Surrogate-model predictions

We ran ML-predicted r2SCAN+rVV10 on TiSi2(021) (Cmcm) grown on fcc Pt(100) and found that its work of separation is 5.05 J m⁻². When A15 Nb3Te(110) grown on cubic LuMg(110) is calculated with ML-predicted r2SCAN+rVV10, the work of separation is 3.27 J m⁻². When tetragonal Sn(101) grown on cubic YIr2(111) is calculated with ML-predicted r2SCAN+rVV10, the work of separation is 3.3 J m⁻². When rhombohedral SrSn2As2(0001) grown on cubic GeTe(111) is calculated with ML-predicted r2SCAN+rVV10 (remark: this method failed a lab check: work of separation), the work of separation is 0.63 J m⁻². We ran ML-predicted r2SCAN+rVV10 on P-3m1 ZrTe2(0001) on P63/mmc Er(10-10) and found that its work of separation is 1.88 J m⁻². We ran ML-predicted r2SCAN+rVV10 on cubic Li2Se(110) grown on hexagonal MoTe2(0001) and found that its work of separation is 0.26 J m⁻². We ran ML-predicted r2SCAN+rVV10 on F-43m GaAs(110) on P63/mmc Al5C3N(0001) and found that its work of separation is 0.42 J m⁻². We ran ML-predicted r2SCAN+rVV10 on Pm-3n W(100) on I41/a CaWO4(001) (remark: this method failed a lab check: work of separation) and found that its work of separation is 2.09 J m⁻².